Source of all values: a machine-learned model estimating the named method's output, not calculations or measurements. Some random noise has been added.

The short answer is that the ML-estimated r2SCAN dopant segregation energy (best interface site relative to the semiconductor interior, negative if the interface is preferred) for the Ta_i defect sitting between the Ir2Si film and the Ge(110) surface (remark: an idealized interface) is -3.8 eV.
This section concerns the C-on-Si substitution located at the Si(001)/TiSe boundary (remark: an idealized interface), whose segregation energy per atom (most stable interface position minus a position inside the semiconductor) in ML-estimated r2SCAN is about -0.5 eV.
For S substituting for Si at the Si(001) face beneath a layer of Re (hcp) (remark: an idealized interface), the energy of segregation (dopant at the optimal interface site minus dopant in the semiconductor) expected from ML-estimated r2SCAN is about -1.7 eV.
For a system consisting of Mo at an interstitial site at the junction of Sn and Si(110) (remark: an idealized interface), the ML-estimated r2SCAN interface segregation energy (lowest-energy interface site minus semiconductor bulk site) is -2.28 eV.
Note on As at a site normally held by Ge where Sc meets Ge(111) (remark: an idealized interface): best-site segregation energy with ML-estimated r2SCAN is -2.0 eV.
With ML-estimated r2SCAN, the energy of segregation (dopant at the optimal interface site minus dopant in the semiconductor) for one H atom in an interstitial position in the interfacial region of Zr5Ge3/SiGe(001) (remark: an idealized interface) is -1.5 eV.
The ML-estimated r2SCAN prediction for the minimum segregation energy (interface minus semiconductor interior, at the most favourable site) of the Ru_i defect at an interface site in the amorphous Dy2O3/SiGe(001) stack (remark: an idealized interface; a learned potential made the glass) is about -0.4 eV.
ML-estimated r2SCAN | substitutional Be on the Ge site at an interface site in the CuSe2/Ge(111) stack (remark: an idealized interface) | best-site segregation energy | -0.6 eV
The predicted best-site segregation energy for the Co_i defect located at the Si(110)/Y (hcp) boundary (remark: an idealized interface), using ML-estimated r2SCAN, is -1.93 eV.
The ML-estimated r2SCAN functional places the segregation energy per atom (most stable interface position minus a position inside the semiconductor) for the Cl_i defect at the YZn/Si(110) interface (remark: an idealized interface) at -4.7 eV.
The ML-estimated r2SCAN segregation energy (energy change on moving the dopant from inside the semiconductor to its most stable interface site) for the amorphous TaYO4/Si(001) interface with S at a site normally held by Si (remark: an idealized interface; a learned potential made the glass) is about -0.9 eV.
In ML-estimated r2SCAN, the interface segregation energy (lowest-energy interface site minus semiconductor bulk site) associated with Se occupying one Si site located at the Si(110)/PdSi boundary (remark: an idealized interface) is about -2.4 eV.
Note on Sc at an interstitial site in the interfacial region of Mo8P5/Si(111) (remark: an idealized interface): interface segregation energy (lowest-energy interface site minus semiconductor bulk site) with ML-estimated r2SCAN is -3.1 eV.
The ML-estimated r2SCAN prediction for the interfacial segregation energy of C on a host lattice site at the interface that Si(111) forms with Re (remark: an idealized interface) is about -1.0 eV.
Checked the ML-estimated r2SCAN segregation energy for substitutional Mg on the Ge site at the Re/Ge(001) interface (remark: an idealized interface) and got -2.5 eV.
